Estimates, from a fitted model

# ML-estimated rigidity modulus [GPa]; ML-estimated Debye temperature [kelvin]; ML-estimated volume per atom V₀ [Å³]; ML-estimated melting point [kelvins]; ML-estimated bulk modulus B [gigapascals]
B6Ge | 60 628 9.99 1500 130
Dy4Cd4Ge5 | 46.5 277 21.9 1500 78
rubidium nickel arsenide (RbNi2As9) | 28.4 249 21.5 1000 54
hafnium europium carbide (Hf0.92Eu0.08C0.967) | 172 516 13.18 3700 230
Tc-Ta compound Tc0.99Ta0.01 | 123 439 14.34 2400 290
Fe-Mo-W compound Fe3MoW3 | 117 390 13.56 2000 290
calcium tantalum vanadium oxide (Ca4TaV3O14) | 40.1 439 13.59 1500 76
Cd0.85As0.15 (P63/mmc) | 13.5 150 23.0 540 49
Sn-Rh compound Sn5Rh6 | 63 302 17.33 1600 150
Pt-Ag compound Pt0.05Ag0.95 | 33.6 231 16.95 1200 110
sodium cadmium fluoride (NaCdF3) (#221) | 22.7 324 14.16 1100 58
GeTeCu2 (#225) | 21.9 198 18.14 890 62
zinc oxide (Zn2O) | 25.4 291 14.00 1200 79
Al-Co-W-Rh compound Al0.8Co6.32W0.264Rh0.616 | 81 425 11.81 1500 180
Ca2ZnSb2 | 24.6 255 28.0 1400 43
copper nitride (Cu4N) | 45.6 305 12.76 1200 120